# Predictions of a model fitted to DFT for known or invented materials

P42/mnm MgF2(100) on P-43m Cu3VSe4(100) / ML-r2SCAN+rVV10 with HSE06 band edges / VBO (film − the substrate): -6.12 eV
R-3m KHoS2 (0001)/P4/nmm TmOI (001) junction / ML-r2SCAN+rVV10 with HSE06 band edges (remark: 4f levels left out) / VBO (film − the substrate): 3.33 eV
P63/m LaBr3 (10-11)/Pm-3m SrTiO3 (100) junction / ML-r2SCAN+rVV10 with HSE06 band edges / VBO (film − the substrate): 0.72 eV
P4/nmm CaHCl (001)/Pnnm RuSb2 (110) junction / ML-r2SCAN+rVV10 with HSE06 band edges / VBO (film − the substrate): -2.29 eV
Fm-3m BaSe (100)/R-3c Al2O3 (0001) junction / ML-r2SCAN+rVV10 with HSE06 band edges / VBO (film − the substrate): 2.62 eV
Fm-3m SrO (100)/Pbam PbZrO3 (001) junction / ML-r2SCAN+rVV10 with HSE06 band edges / VBO (film − the substrate): -0.59 eV
R-3m TlSbTe2 (0001)/R-3m MgB9N (0001) junction / ML-r2SCAN+rVV10 with HSE06 band edges / VBO (film − the substrate): 0.77 eV
R-3m Ba2PCl(0001) on P3221 SiO2(10-10), fit 2 / ML-r2SCAN+rVV10 with HSE06 band edges / VBO (film − the substrate): 5.21 eV
Cmcm Sr3Sn2O7(100) on F-43m ZnS(100), fit 2 / ML-r2SCAN+rVV10 with HSE06 band edges / VBO (film − the substrate): -1.23 eV
Pnnm OsP2 (101)/P42/ncm AuBr (001) junction / ML-r2SCAN+rVV10 with HSE06 band edges / VBO (film − the substrate): 0.53 eV
R-3 MgTiO3 (01-12)/P-3m1 Pr2O3 (0001) junction / ML-r2SCAN+rVV10 with HSE06 band edges (remark: 4f levels left out) / VBO (film − the substrate): -0.71 eV
Pna21 LiB3O5 (100)/Pnnm OsSb2 (110) junction / ML-r2SCAN+rVV10 with HSE06 band edges / VBO (film − the substrate): -4.52 eV